| compound | symmetry | system | method | remark | result |
|---|---|---|---|---|---|
| MgZnFe2Ti2(PO4)6 | R3 | - | ML-r²SCAN+U+rVV10 | - | me* 42 m_e |
| Na2HfW3O12 | C2/c, #15 | - | ML-r²SCAN | - | me* 4 m_e |
| Ti2CrPt9 | R32, #155 | - | ML-r²SCAN | - | Drude plasma frequency 3.1 eV |
| Ta6CoAs2 | P-62m, #189 | - | ML-r²SCAN | - | electron-phonon resistivity at 300 K 84 μΩ cm |
| Fm-3m ZrO2(111) on F-43m BP(111)B, fit 2 | - | - | ML-r²SCAN+rVV10 with HSE06 band edges | - | VBM of ZrO2 relative to BP -3.2 eV |
| Cd(0001)/OsO2(101) (rutile type) | - | - | ML-r²SCAN+rVV10 | this method failed a lab check | interface separation energy 1.2 J/m² |
| Y8As3Te4S | R-3m, #166 | - | ML-r²SCAN+rVV10 | - | Drude plasma frequency 3.2 eV |
| amorphous Si0.81Ta0.19OxNy (N/(N+O) = 0.1) | - | - | ML-HSE06 | a learned potential made the glass | predicted band gap including tail states 4.0 eV |
| Ge5Te6 | C2, #5 | (30-1) surface plane, from the bulk band edges | ML-r²SCAN | - | VBM depth below vacuum 4.9 eV |
| monolayer antimonene on PdBi2 | - | - | ML-r²SCAN+rVV10 | - | work of adhesion W_adh for rigid separation 0.3 J/m² |
| amorphous P0.49Al0.29Zr0.22OxNy (N/(N+O) = 0.56) | - | - | ML-r²SCAN | a learned potential made the glass | static dielectric constant 12 |
| Na2MgSiS4 | C2/c | Mg and S on each other's sites, charge: 0 | ML-r²SCAN | - | formation energy of a pair of neighbouring anti-site defects 5.8 eV |
| Ca2CdZn2S5 | I-4m2, #119 | - | ML-r²SCAN and r²SCAN+rVV10 | - | static relative permittivity 9 |
| potassium magnesium phosphate | Pna21, #33 | - | ML-r²SCAN | - | bulk modulus 42 GPa |
| Ta2N3F | P-1, #2 | - | ML-r²SCAN | - | predicted band gap 1.9 eV |
| crystalline Hf3ScN4/HfO2 interface, interfacial oxygen 2 nm⁻² | - | - | ML-r²SCAN | a learned potential made the glass; this method failed a lab check | Φm,eff 3.6 eV |
| La2ZnAl | P21/m, #11 | - | ML-r²SCAN | - | bulk modulus 44 GPa |
| titanium monosilicide | Pnma, #62 | - | ML-r²SCAN | - | mean linear CTE at room temperature 8 ×10⁻⁶ K⁻¹ |
| Rb6InGaBi2O9 | I4/mmm | - | ML-r²SCAN+rVV10 | - | predicted band gap 2.1 eV |
| amorphous In77Se23 | - | - | ML-r²SCAN with HSE06's shift | a learned potential made the glass; this method failed a lab check | predicted E_Tauc 0.6 eV |
| amorphous Ga8Ge48S44 | - | - | an ML model of a learned potential | - | mass density 3.8 g cm⁻³ |
| hafnium germanate | P4/mbm, #127 | (100) surface plane | ML-r²SCAN | - | VBM depth below vacuum 7.9 eV |
| Pd2HfGe | Cmcm, #63 | - | ML-r²SCAN | - | Drude plasma frequency 4.0 eV |
| CoPTe | P213, #198 | - | ML-r²SCAN+rVV10 | - | modulus of rigidity 109 GPa |
| β-Ga1.75In0.25O3/β-In0.5Al1.5O3 heterojunction on β-Al0.5Ga1.5O3(001) | - | - | an ML model of a dielectric-dependent hybrid with spin–orbit coupling | this method failed a lab check | VBM of β-In0.25Ga1.75O3 relative to β-Al1.5In0.5O3 0.3 eV |
| Ba8Sr23VO32 | P4/mmm, #123 | (110) surface plane | ML-r²SCAN | - | VBM depth below vacuum 1.6 eV |
| LiTlAu4 | P21/c | (10-1) surface | ML-r²SCAN+rVV10 | - | surface energy 0.8 J/m² |
| K(110)/LaAlO3(10−10) (rhombohedral perovskite type) | - | - | ML-r²SCAN+rVV10 | this method failed a lab check | interface separation energy 0.5 J/m² |
| Cu3Ni3SbAs2S12 | P-1 | Ni migration by the interstitial mechanism, charge: 1, path: the easiest | ML-HSE06 on a learned potential's paths | - | migration barrier 0.9 eV |
| Cu3In2GaSe6 | C2 | Al on Ga's site | ML-r²SCAN with HSE06 band edges | further charges may be stable | (0/−) acceptor level above the valence band 1.4 eV |
| Sc3In/CdZnTe2(001) | - | - | ML-r²SCAN | - | interfacial energy -0.8 J/m² |
| BaSr2Zr2NbN6 | P21/m, #11 | - | ML-PBEsol | - | modulus of rigidity 68 GPa |